Estimates, from a fitted model

For each compound: ML-estimated band gap E_g [eV]; ML-estimated thermal conductivity κ [W/mK]; ML-estimated ΔH_f [eV/atom]; ML-estimated Debye temperature θ_D [kelvins]; ML-estimated elastic modulus [gigapascals]
K<sub>4</sub>Ca<sub>2</sub>SiW<sub>3</sub>O<sub>15</sub>: 4.1 1.26 -2.65 347 79
K2CuSe2O6: 2.8 1.85 -1.35 269 40.2
ZrS<sub>1.83</sub>Te<sub>0.17</sub>: 1.1 3.72 -1.70 269 59
SrBi<sub>2</sub>Te<sub>4</sub>: 0.33 0.89 -0.63 166 48.9
BaCu<sub>1.8</sub>Na<sub>0.2</sub>GeSe<sub>4</sub>: 1.9 0.71 -0.87 229 55
Rb2Mg2Be3F12: 10.7 2.27 -3.59 404 67
Sn0.9Cu0.1O2: 3.5 20.0 -1.86 510 221
Al<sub>2</sub>Sr<sub>3</sub>P<sub>4</sub>: 2.0 2.39 -1.15 334 81
Ba8Sm3In5Se20: 2.2 0.56 -1.74 199 54
RbHoSe<sub>1.7</sub>Te<sub>0.3</sub>: 2.7 1.51 -1.89 210 57
GaKS<sub>3</sub> (P2<sub>1</sub>/c, no. 14): 2.8 1.29 -0.99 226 29.1
AgGa<sub>0.5</sub>Al<sub>0.5</sub>Te<sub>2</sub>: 1.7 1.07 -0.38 184 47.5
As<sub>4</sub>Cu<sub>2</sub>S<sub>7</sub>: 1.6 1.64 -0.23 226 34.9
In2O0.6PtS3.4: 1.4 1.98 -0.72 226 70
V<sub>2</sub>Cs<sub>3</sub>AsS<sub>11</sub>: 1.6 0.81 -0.87 178 20.8
S<sub>0.06</sub>Se<sub>0.94</sub> (P3<sub>1</sub>21, no. 152): 1.9 1.14 0.02 152 26.3
SrLi(BTe2)3: 1.6 1.33 -0.40 155 26.7
PdK<sub>2</sub>ClBr<sub>5</sub>: 1.6 0.70 -1.16 145 17.8
CeHO: 2.0 3.99 -2.44 382 128
Tl2Pd2O7: 1.2 6.1 -0.65 325 156
TlSi<sub>3</sub>Sb<sub>2</sub>Te<sub>4</sub>Br<sub>13</sub>: 1.9 0.415 -0.64 123 16.1
SnSb<sub>0.6</sub>Sc<sub>1.4</sub>Te<sub>4</sub>: 0.48 0.77 -0.77 184 48.8
Cs7Cd9GaTe14: 2.1 0.413 -0.81 127 23.3
Sr2SiS4: 3.9 1.25 -1.84 274 49.9